# Values estimated by a neural network for real and hypothetical materials (not calculations)

crystal, space group, functional, result
Mo₁₂Ni₉MnO₄₇, P4/nbm, ML-r²SCAN+U, hole effective mass 8 m₀
FeZnSr₆O₈, P2₁, ML-r²SCAN+U, hole effective mass 23 m₀
Mn9Ti3O16, Immm, ML-r²SCAN+U, hole effective mass 5 m₀
MnB₂F₈, Pnma, ML-r²SCAN+U, hole effective mass 30 m₀
MoTl₄MnF₁₂, P2₁/c, ML-r²SCAN+U, hole effective mass 11 m₀
BiHg4S2Cl5, P21, ML-r²SCAN+rVV10, hole effective mass 2.0 m₀
MoNd₃O₇, P2₁2₁2₁, ML-r²SCAN+U, hole effective mass 8 m₀
Bi₂Br₂Cl, C2/m, ML-r²SCAN+rVV10, hole effective mass 1.3 m₀
Sc₂Zn₂O₅, C2/c, ML-DFT-r2SCAN, hole effective mass 2.0 m₀
Mn13Co9Si3O44, P-1, ML-r²SCAN+U, hole effective mass 8 m₀
VMgAgF₆, P4₂nm, ML-DFT-HSE06, hole effective mass 14 m₀
Sr₆HoScB₆O₁₈, R3̄, ML-DFT-r2SCAN, hole effective mass 12 m₀
Ga₂CaO₄, Fd3̄m, "ML-r²SCAN+rVV10, averaged at 300 K", direction-averaged hole mass 4 m₀
Na₆Ge₂Se₇, C2/c, ML-r²SCAN+rVV10, hole effective mass 2.0 m₀
Rb2Ca2US6, C2/m, ML-r²SCAN+rVV10, hole effective mass 2.5 m₀
Al₂BiYO₆, Pmn2₁, ML-DFT-r2SCAN, hole effective mass 1.5 m₀